Approximate values from a learned model for real and hypothetical materials (not first-principles results).

ML-r2SCAN+rVV10 run on Cs3CeHo2Se6 (C2/m), neutral Se vacancy defect (VSe), in the selenium-rich limit finished: formation energy E_f = 4.88 eV